Surrogate-model predictions (not calculations)

[ML-r2SCAN+rVV10] HfZnSe3 (space group P2_1/m), calculated at 300 K: lattice thermal conductivity without isotope scattering = 2.76 W m⁻¹ K⁻¹
[ML-r2SCAN] Cu2Zn4Mn4Pu2Ba3 (space group P4/mmm): bulk modulus = 38.7 GPa
[ML-r2SCAN] Ni2FeP (210) surface (space group Pnma): DFT-r2SCAN OOH adsorption energy = 2.94 eV
[ML-HSE06 + spin-orbit coupling] Al0.875Ga0.125Sb/In0.1875Al0.8125As0.6875Sb0.3125 interface on InP(001) (remark: this method failed a lab check): ΔEv (Al0.875Ga0.125Sb relative to In0.1875Al0.8125As0.6875Sb0.3125) = 0.58 eV
[ML-r2SCAN+rVV10 with HSE06 band edges] HoS (100) deposited on Ag2BaSnSe4 (001), coincidence cell 3 (remark: this method failed a lab check; 4f levels left out): Schottky barrier Φn = 0.31 eV
[ML-r2SCAN+rVV10] GaSiTe3 bilayer (remark: this method failed a lab check): energy per unit area required to separate the layers = 0.271 J m-2
[ML-r2SCAN+rVV10] amorphous Hf47Ta29Zr24 oxynitride with 17% N (remark: a learned potential made the glass): density ρ = 8.43 g/cm³
[ML-r2SCAN] GePd4V3 (space group R-3m): bulk modulus = 159 GPa
[ML-r2SCAN+rVV10 with HSE06 band edges] cubic C (100)/Ge2As2Se5 (0001) (P-3m1) interface: ΔEv (C relative to Ge2As2Se5) = -1.06 eV
[ML-PBEsol] BiRu2Fe (space group Fm-3m): bulk resistivity at room temperature = 25.7 μΩ cm
[ML-r2SCAN] Al3Cu2ZnTi2Sc (space group Amm2): free-carrier plasma frequency = 2.24 eV
[ML-r2SCAN] Al3CoHf3Si2 (space group P-62m): predicted energy band gap = 0.00 eV
[ML-r2SCAN+rVV10 with HSE06 band edges] Tc (10-10) deposited on AlP (110) (remark: this method failed a lab check): Schottky barrier Φn = 0.61 eV
[an ML model of the study of adsorption in HSE06 (starting from r2SCAN's structures)] ordered Hf0.5Ti1.5Nb (20-1) surface (space group C2/m): S adsorption energy (HSE06) = -3.71 eV
[ML-r2SCAN] ScAgY6 (space group I4/mmm): predicted energy band gap = 0.00 eV
[ML-r2SCAN+rVV10] Sc2S3 (001)/HoMg (110) (remark: this method failed a lab check): work per unit area to separate the interface into two free surfaces = 1.85 J m-2
[ML-GW (G₀W₀@HSE06)] HgAg2SiOSe3 (space group Cm): predicted energy band gap = 1.26 eV
[ML-r2SCAN+rVV10 with HSE06 band edges] ZrN (100) deposited on CaCO3 (10-11) (remark: this method failed a lab check): Schottky barrier Φn = 1.60 eV
[ML-r2SCAN] BiLaO2S (space group I4mm): high-frequency dielectric constant = 7.00
[ML-r2SCAN with HSE06 band edges] CaAlF5 (calcium pentafluoroaluminate) (space group C2/c), Ca_{Al} center (remark: further charges may be stable): (0/-1) level relative to the valence band maximum = 2.97 eV
[ML-HSE06] NbNiIn (space group F-43m), N on Nb's site (remark: further charges may be stable): (0/-1) level relative to the valence band maximum = 0.31 eV
[ML-r2SCAN+U and HSE06] OsCr2KO6 (space group P6_322): high-frequency dielectric constant = 4.17
[ML-r2SCAN+rVV10] Bi2InBa (space group C2/c): predicted energy band gap = 0.00 eV
[ML-r2SCAN+rVV10] BeBa2Sb2 (space group P4_2/mcm): shear modulus = 19.1 GPa